* W(110) on TaN(10−10) (tungsten carbide structure): ML-r2SCAN+rVV10 (remark: this method failed a lab check) work of separation W_sep 3.7 J/m²
* Cu₃Au(111) bonded to VB(101): ML-r2SCAN+rVV10 (remark: this method failed a lab check) work of separation W_sep 3.3 J/m²
* Co(0001) on MgF2(101) (rutile structure): ML-r2SCAN+rVV10 (remark: this method failed a lab check) work of separation W_sep 0.6 J/m²
* Ir(111) on Sc2Si2O7(111) (thortveitite structure): ML-r2SCAN+rVV10 (remark: this method failed a lab check) work of separation W_sep 1.0 J/m²
* Nb(110) on Mo2C(110) (ζ-Fe2N structure): ML-r2SCAN+rVV10 (remark: this method failed a lab check) work of separation W_sep 4.6 J/m²
* In(101) bonded to C-terminated Ti₃AlC(001): ML-r2SCAN+rVV10 (remark: this method failed a lab check) work of separation W_sep 1.8 J/m²
* Pb(111) on Zr-ended SrZrO3(010) (orthorhombic perovskite structure): ML-r2SCAN+rVV10 (remark: this method failed a lab check) work of separation W_sep 0.6 J/m²
* Na(110) bonded to BaO-terminated BaTiO₃(001): ML-r2SCAN+rVV10 (remark: this method failed a lab check) work of separation W_sep 0.4 J/m²
* Ce(001) bonded to MoN(101̄1): ML-r2SCAN+rVV10 (remark: this method failed a lab check) work of separation W_sep 3.7 J/m²
* Pd(001) on TaN-ended Ta2N(−12−11) (ε-Fe2N structure): ML-r2SCAN+rVV10 (remark: this method failed a lab check) work of separation W_sep 4.6 J/m²
* Ir(001) bonded to VC(001): ML-r2SCAN+rVV10 (remark: this method failed a lab check) work of separation W_sep 3.9 J/m²
* Ba(110) on Mo2N(001) (anti-anatase structure): ML-r2SCAN+rVV10 (remark: this method failed a lab check) work of separation W_sep 1.7 J/m²
* Fe(110) bonded to CeO₂(111): ML-r2SCAN+rVV10 (remark: this method failed a lab check) work of separation W_sep 2.2 J/m²
* Bi(0001) bonded to Sr-terminated SrSnO₃(010): ML-r2SCAN+rVV10 (remark: this method failed a lab check) work of separation W_sep 0.4 J/m²
* Cu₃Au(111) bonded to Sc₂O₃(110): ML-r2SCAN+rVV10 (remark: this method failed a lab check) work of separation W_sep 1.0 J/m²
* Rh(111) bonded to Ta₂C(011̄2): ML-r2SCAN+rVV10 (remark: this method failed a lab check) work of separation W_sep 4.8 J/m²
* Y(0001) on Ca-ended CaZrO3(010) (orthorhombic perovskite structure): ML-r2SCAN+rVV10 (remark: this method failed a lab check) work of separation W_sep 1.6 J/m²
* Y(0001) bonded to B-terminated ZrB₂(0001): ML-r2SCAN+rVV10 (remark: this method failed a lab check) work of separation W_sep 5.5 J/m²
* Ce(001) bonded to N-terminated Ta₂N(112̄1): ML-r2SCAN+rVV10 (remark: this method failed a lab check) work of separation W_sep 3.0 J/m²
* Pd(001) bonded to TaB(111): ML-r2SCAN+rVV10 (remark: this method failed a lab check) work of separation W_sep 4.8 J/m²
* Sr(111) bonded to BaO-terminated BaSnO₃(001): ML-r2SCAN+rVV10 (remark: this method failed a lab check) work of separation W_sep 0.9 J/m²
* Co(0001) bonded to WSi₂(101): ML-r2SCAN+rVV10 (remark: this method failed a lab check) work of separation W_sep 4.0 J/m²
* Pt3Sn(111) on La2SiO5(100) (X1 oxyorthosilicate structure): ML-r2SCAN+rVV10 (remark: this method failed a lab check) work of separation W_sep 1.1 J/m²
* CuPd(110) bonded to Si-terminated La₂SiO₅(010): ML-r2SCAN+rVV10 (remark: this method failed a lab check) work of separation W_sep 1.0 J/m²